Formula  Symmetry  Functional  Effective mass of conduction electrons within the a–b plane [m₀]
Zn2HfO4  P4322  ML-r2SCAN  0.39
CoP2O6  P-31m  ML-r²SCAN+U  25.6
KRbSn2Bi2  P3m1  ML-r²SCAN+rVV10  0.129
Ca4Ba3F14  P-4m2  ML-r2SCAN  0.64
CsAc3Sb2Te2  R-3m  ML-r²SCAN+rVV10  0.36
Ca6As3I2Cl  P-3m1  ML-r2SCAN  0.47
K2OsBr5Cl  I4mm  ML-r²SCAN+rVV10  7.9
Ra2UTiO6  I4/mmm  ML-r²SCAN+U  3.7